formula; symmetry; system; method; remark; result
CdTe; P63mc; Cd self-interstitial (Cd_i); ML-r2SCAN with HSE06 band edges; further charges may be stable; transition level above valence band (+1/0) 1.26 eV
Cs2TcI6; P21/c; at T = 300 K; ML-r2SCAN+rVV10; -; isotopically pure lattice thermal conductivity 0.306 W/(m K)